{"compound": "a-(Al2O3)0.325(ZrO2)0.411(HfO2)0.265", "method": "ML-r2SCAN", "remark": "a learned potential made the glass", "static dielectric constant": 15.5}
{"compound": "amorphous La47Hf43Ta10 oxide", "method": "ML-r2SCAN", "remark": "a learned potential made the glass", "static dielectric constant": 22.1}
{"compound": "a-Ga26Ge28As10Se36 (at.%)", "method": "ML-r2SCAN", "remark": "a learned potential made the glass", "static dielectric constant": 16.6}
{"compound": "a-(SnO2)0.655(Ga2O3)0.17(ZnO)0.175", "method": "ML-r2SCAN", "remark": "a learned potential made the glass", "static dielectric constant": 13.9}
{"compound": "Y82B18 metallic glass (at.%, 2.250 g/cc)", "method": "ML-r2SCAN", "remark": "a learned potential made the glass", "static dielectric constant": 15.9}
{"compound": "amorphous Al58Si39Zr3 oxide", "method": "ML-r2SCAN", "remark": "a learned potential made the glass", "static dielectric constant": 6.62}
{"compound": "amorphous Ge41Sb9Se36Te14", "method": "ML-r2SCAN", "remark": "a learned potential made the glass", "static dielectric constant": 24.9}
{"compound": "a-(TeO2)0.52(BaO)0.48", "method": "ML-r2SCAN", "remark": "a learned potential made the glass", "static dielectric constant": 13.3}
{"compound": "a-Si0.65Ba0.27Al0.08O0.78N0.61", "method": "ML-r2SCAN", "remark": "a learned potential made the glass", "static dielectric constant": 9.9}
{"compound": "a-Bi0.7Ge0.25B0.05O0.78N0.56", "method": "ML-r2SCAN", "remark": "a learned potential made the glass", "static dielectric constant": 24.2}
{"compound": "amorphous Si12As7Se51Te30", "method": "ML-r2SCAN", "remark": "a learned potential made the glass", "static dielectric constant": 13.5}
{"compound": "a-Si0.8Al0.2O0.23N1.11", "method": "ML-r2SCAN", "remark": "a learned potential made the glass", "static dielectric constant": 8.5}
{"compound": "53.5TiO2–16.3La2O3–30.2SiO2 glass (mol%)", "method": "ML-r2SCAN", "remark": "a learned potential made the glass", "static dielectric constant": 18.5}
{"compound": "a-(Ta2O5)0.274(HfO2)0.382(TiO2)0.344", "method": "ML-r2SCAN", "remark": "a learned potential made the glass", "static dielectric constant": 20.5}
{"compound": "amorphous Si54Hf46 oxynitride with 63% N", "method": "ML-r2SCAN", "remark": "a learned potential made the glass", "static dielectric constant": 14.3}
{"compound": "amorphous La41Cr35Y24 oxynitride with 11% N", "method": "ML-r2SCAN", "remark": "a learned potential made the glass", "static dielectric constant": 19.8}
{"compound": "a-B54H39Si7 (1.976 g/cc)", "method": "ML-r2SCAN", "remark": "a learned potential made the glass", "static dielectric constant": 9.8}
{"compound": "a-(ZnO)0.656(WO3)0.267(GeO2)0.051(Ga2O3)0.026", "method": "ML-r2SCAN", "remark": "a learned potential made the glass", "static dielectric constant": 12.3}
{"compound": "a-SiO2–TiO2–Al2O3 (87.6 mol% SiO2, 9.3 mol% TiO2, 3.1 mol% Al2O3)", "method": "ML-r2SCAN", "remark": "a learned potential made the glass", "static dielectric constant": 4.36}
{"compound": "a-La2O3–ZnO (61.3 mol% La2O3, 38.7 mol% ZnO)", "method": "ML-r2SCAN", "remark": "a learned potential made the glass", "static dielectric constant": 24.3}
{"compound": "a-(HfO2)0.798(Al2O3)0.124(SrO)0.079", "method": "ML-r2SCAN", "remark": "a learned potential made the glass", "static dielectric constant": 16.4}
{"compound": "amorphous Al26Se35Te39", "method": "ML-r2SCAN", "remark": "a learned potential made the glass", "static dielectric constant": 15.1}
{"compound": "amorphous La55Zr9S36", "method": "ML-r2SCAN", "remark": "a learned potential made the glass", "static dielectric constant": 21.7}
{"compound": "a-(ZrO2)0.505(TiO2)0.419(Bi2O3)0.075", "method": "ML-r2SCAN", "remark": "a learned potential made the glass", "static dielectric constant": 26.5}